Estimates for ideal, clean interfaces

Compound	Functional	Remark	Work of separation [J/m²]
B6P(01-12) (R-3m) with an YSi2(10-11) (P6/mmm) overlayer	ML-estimated r2SCAN+rVV10	this method failed a lab check: work of separation	2.2
Pm-3n Mo3Ga(110) on P63/mcm Hf5Al3N(10-10)	ML-estimated r2SCAN+rVV10	-	4.3
Co2AlSi2(0001) (P-3m1) with an Ir2Si(001) (Pnma) overlayer	ML-estimated r2SCAN+rVV10	-	3.6
Er(0001) (P63/mmc) with a TiTe2(0001) (P-3m1) overlayer	ML-estimated r2SCAN+rVV10	-	2
P4/mmm CuAu(101) on P-3m1 PdTe2(0001)	ML-estimated r2SCAN+rVV10	-	1.3
BaSiN2(010) (Cmce) with a ZrB2(0001) (P6/mmm) overlayer	ML-estimated r2SCAN+rVV10	this method failed a lab check: work of separation	1
Ti(0001) (P63/mmc) with a NiSb2(010) (Pnnm) overlayer	ML-estimated r2SCAN+rVV10	-	3.1
LiTl(111) (Pm-3m) with a TiGe2(010) (Fddd) overlayer	ML-estimated r2SCAN+rVV10	-	1.6
ZrRh3(110) (Pm-3m) with a Pd4Se(100) (P-421c) overlayer	ML-estimated r2SCAN+rVV10	-	4.2
CoGe2(111) (Cmce) with an Y2C(10-14) (R-3m) overlayer	ML-estimated r2SCAN+rVV10	-	2.6
C2/m Hf2Te(100) on P63/mmc La(0001)	ML-estimated r2SCAN+rVV10	-	1.9
ZnAs2(100) (P21/c) with a GeSe(001) (Pnma) overlayer	ML-estimated r2SCAN+rVV10	-	0.4
I4/mmm Gd2BiO2(001) on Im-3m Ta(110)	ML-estimated r2SCAN+rVV10	-	3
K3OI(100) (Pm-3m) with a Fe(110) (Im-3m) overlayer	ML-estimated r2SCAN+rVV10	this method failed a lab check: work of separation	1.5
Si(110) (Fd-3m) with a MnPd(110) (P4/mmm) overlayer	ML-estimated r2SCAN+rVV10	this method failed a lab check: work of separation	3
Sb2Se3(101) (Pnma) with a ScF3(110) (Pm-3m) overlayer	ML-estimated r2SCAN+rVV10	-	0.4